PtMnSr2O6 [R-3], at 300 K by ML-r²SCAN → lattice thermal conductivity κ_pure of isotopically pure material 2.27 W/mK
perovskite ScSmO3, at 300 K by ML-r²SCAN → lattice thermal conductivity κ_pure of isotopically pure material 4.8 W/mK
Ga4Sc4Sr8O19 [Cm], temperature: 300 by ML-r²SCAN → lattice contribution to the thermal conductivity at 300 K (directional average, single isotope per element, r2SCAN + BTE) 2.05 W/mK
HfTh2Te6 [R-3], at 300 K by ML-r²SCAN → lattice thermal conductivity κ_pure of isotopically pure material 1.83 W/mK
ZnNa2SiTe4 [I-42m] by ML-r²SCAN+rVV10 → lattice contribution to the thermal conductivity at 300 K (directional average, single isotope per element, r2SCAN + BTE) 0.74 W/mK
RbNa3Co4S6 [P-1] by ML-r²SCAN+rVV10 → lattice contribution to the thermal conductivity at 300 K (directional average, single isotope per element, r2SCAN + BTE) 1.25 W/mK
RuNiS4 [P2_1/c] by ML-r²SCAN → lattice contribution to the thermal conductivity at 300 K (directional average, single isotope per element, r2SCAN + BTE) 16.2 W/mK
Li2SiO3 [C2/c], at 300 K by ML-r²SCAN → lattice thermal conductivity κ_pure of isotopically pure material 8.6 W/mK
Hg3Mg3Te4S2 [Cmc2_1], temperature: 300 by ML-r²SCAN+rVV10 → lattice contribution to the thermal conductivity at 300 K (directional average, single isotope per element, r2SCAN + BTE) 0.56 W/mK
Al2Ca3As4 [C2/m], at 300 K by ML-r²SCAN+rVV10 → lattice thermal conductivity κ_pure of isotopically pure material 3.6 W/mK
HfNi2Pd3F14 [R-3], at 300 K by ML-r²SCAN → lattice thermal conductivity κ_pure of isotopically pure material 3.6 W/mK
NP [P3m1], at 300 K by ML-r²SCAN → lattice thermal conductivity κ_pure of isotopically pure material 170 W/mK
BeSiN2 [Pna2_1] by ML-r²SCAN → lattice contribution to the thermal conductivity at 300 K (directional average, single isotope per element, r2SCAN + BTE) 153 W/mK
HgBaS2 [C2/m] by ML-r²SCAN → lattice contribution to the thermal conductivity at 300 K (directional average, single isotope per element, r2SCAN + BTE) 1.81 W/mK
AgTe2InS4 [C2/c], at 300 K by ML-r²SCAN+rVV10 → lattice thermal conductivity κ_pure of isotopically pure material 0.79 W/mK
LuCaRbP2O8 [P-1], at 300 K by ML-r²SCAN → lattice thermal conductivity κ_pure of isotopically pure material 1.43 W/mK